# Properties predicted by machine learning

[ML-r2SCAN+rVV10] amorphous Zn44Si23B18Ge15 oxide (remark: a learned potential made the glass): Young's modulus E = 69 GPa
[ML-r2SCAN+rVV10] amorphous Nb–Ag–Si–Se (69 at.% Nb, 10 at.% Ag, 5 at.% Si and 16 at.% Se) (remark: a learned potential made the glass): Young's modulus E = 115 GPa
[ML-r2SCAN+rVV10] amorphous Zr50Y32Ta18 oxide (remark: a learned potential made the glass): Young's modulus E = 125 GPa
[ML-r2SCAN+rVV10] amorphous GaSiWInOx (Ga:Si:W:In = 84:7:6:3) (remark: a learned potential made the glass): Young's modulus E = 100 GPa
[ML-r2SCAN+rVV10] amorphous indium tin zinc oxide (In0.41Sn0.39Zn0.2O1.595) (remark: a learned potential made the glass): Young's modulus E = 114 GPa
[ML-r2SCAN+rVV10] amorphous Si95Ca5 oxynitride with 65% N (remark: a learned potential made the glass): Young's modulus E = 185 GPa
[ML-r2SCAN+rVV10] amorphous La–Sc–Sb (68 at.% La, 18 at.% Sc and 14 at.% Sb) (remark: a learned potential made the glass): Young's modulus E = 35.1 GPa
[ML-r2SCAN+rVV10] amorphous Sb23Se13Nb59Ge5 (remark: a learned potential made the glass): Young's modulus E = 100 GPa
[ML-r2SCAN+rVV10] amorphous silicon aluminum oxynitride (Si0.9Al0.1O1.3N0.433) (remark: a learned potential made the glass): Young's modulus E = 112 GPa
[ML-r2SCAN+rVV10] amorphous Au73Si16Ti11 oxide (remark: a learned potential made the glass): Young's modulus E = 56 GPa
[ML-r2SCAN+rVV10] amorphous Ge–Sb–P–S (26 at.% Ge, 26 at.% Sb, 25 at.% P and 23 at.% S) (remark: a learned potential made the glass): Young's modulus E = 37.4 GPa
[ML-r2SCAN+rVV10] amorphous Al68Si24N8 oxynitride with 34% N (remark: a learned potential made the glass): Young's modulus E = 178 GPa